Surrogate-model predictions

Q: What does estimated DFT-r2SCAN give for Ni migration by the vacancy mechanism in Sc2O3 in Ia-3 (bixbyite, on Sc's site, paired with a vacancy of Sc, charge -2)?
A: The migration barrier is 2.43 eV.

Q: What does ML-predicted DFT-r2SCAN give for interstitial oxygen (Oᵢ) diffusion in diamond-cubic carbon (q = +2)?
A: The migration barrier is 4.09 eV.

Q: What does surrogate DFT-r2SCAN give for interstitial silver (Agᵢ) diffusion in tetragonal zirconium dioxide (q = +2)?
A: The migration barrier is 1.58 eV.

Task: estimate the ML-predicted DFT-r2SCAN result for interstitial indium (Inᵢ) diffusion in diamond-cubic silicon (q = -1).
Answer: migration barrier 1.04 eV

Q: What does ML-predicted DFT-HSE06 give for interstitial arsenic (Asᵢ) diffusion in wurtzite gallium(III) nitride (q = +5)?
A: The migration barrier is 2.11 eV.

Q: What does ML-estimated DFT-r2SCAN give for vacancy-mediated silicon diffusion on the gallium sublattice in zinc blende gallium(III) phosphide (q = -2)?
A: The migration barrier is 2.57 eV.

Q: What does estimated DFT-r2SCAN give for Cu migration by the vacancy mechanism in SiC in P63mc (4H, on C's site, paired with a vacancy of C, charge +1)?
A: The migration barrier is 3.78 eV.

Task: estimate the surrogate DFT-r2SCAN result for interstitial zirconium (Zrᵢ) diffusion in rhombohedral LAO (q = +2).
Answer: migration barrier 1.8 eV

Task: estimate the estimated DFT-r2SCAN result for vacancy-mediated germanium diffusion on the gold sublattice in fcc gold.
Answer: migration barrier 0.3 eV

Q: What does ML-estimated DFT-r2SCAN give for Ru migration by the interstitial mechanism in Ge in Fd-3m (diamond-cubic, charge 0)?
A: The migration barrier is 0.74 eV.

Task: estimate the ML-estimated DFT-r2SCAN result for vacancy-mediated potassium diffusion on the cadmium sublattice in zinc blende cadmium telluride (q = -3).
Answer: migration barrier 1.61 eV

Q: What does surrogate DFT-r2SCAN give for vacancy-mediated yttrium diffusion on the zinc sublattice in zinc blende ZnSe (q = -1)?
A: The migration barrier is 1.62 eV.

Task: estimate the estimated DFT-r2SCAN result for O migration by the vacancy mechanism in ZnTe in F-43m (zinc-blende, on Te's site, paired with a vacancy of Te, charge +2).
Answer: migration barrier 1.53 eV

Q: What does ML-estimated DFT-r2SCAN give for Al migration by the interstitial mechanism in SiO2 in P3221 (α-quartz, charge 0)?
A: The migration barrier is 0.92 eV.

Q: What does surrogate DFT-HSE06 give for Se migration by the interstitial mechanism in Y2O3 in Ia-3 (bixbyite, charge +4)?
A: The migration barrier is 2.12 eV.

Task: estimate the ML-DFT-r2SCAN result for interstitial germanium (Geᵢ) diffusion in zinc blende indium(III) phosphide (q = 0).
Answer: migration barrier 0.83 eV